ML-r2SCAN predicts that ordered AcHg₀.₅Cd₀.₅ (Fm-3m, cubic) (remark: probably metallic, and in good metals electrons carry most of the heat) has a minimum lattice thermal conductivity of 0.282 W/(m K). ML-r2SCAN predicts that Au2ZrO5 (C2/m) has a minimum lattice thermal conductivity of 0.737 W/(m K). ML-r2SCAN predicts that RuEuBa₂O₆ (C2/m, monoclinic) has a minimum lattice thermal conductivity of 0.94 W/(m K). ML-r2SCAN gives PtSnTa₂ (Cmmm, orthorhombic) (remark: probably metallic, and in good metals electrons carry most of the heat) a minimum lattice thermal conductivity of 0.678 W/(m K). ML-r2SCAN predicts that InRuEr (Pnma, orthorhombic) (remark: probably metallic, and in good metals electrons carry most of the heat) has a minimum lattice thermal conductivity of 0.557 W/(m K). ML-r2SCAN predicts that Ru₉Ni₈Zn₃Al₈ (Cmcm, orthorhombic) (remark: probably metallic, and in good metals electrons carry most of the heat) has a minimum lattice thermal conductivity of 1.37 W/(m K). ML-r2SCAN predicts that YCrSi2 (Pmc21) (remark: probably metallic, and in good metals electrons carry most of the heat) has a minimum lattice thermal conductivity of 1.18 W/(m K). ML-r2SCAN gives RhErGe (Pnma, orthorhombic) (remark: probably metallic, and in good metals electrons carry most of the heat) a minimum lattice thermal conductivity of 0.762 W/(m K).